# Output of a DFT surrogate (not first-principles results)

With ML-r²SCAN, we obtain for Y2CaHf2 (C2) a predicted band gap of 0.0 eV.
With ML-r²SCAN, we obtain for Y<sub>9</sub>HgTaMo<sub>5</sub>O<sub>32</sub> (P2) a predicted band gap of 2.2 eV.
Calculations on Cs<sub>2</sub>SrCr<sub>2</sub>Se<sub>5</sub> (P2/c) with ML-r²SCAN yield a predicted band gap of 0.7 eV.
Calculations on Cr2Re2C2N (P63/mmc) with ML-r²SCAN yield a predicted band gap of 0.0 eV.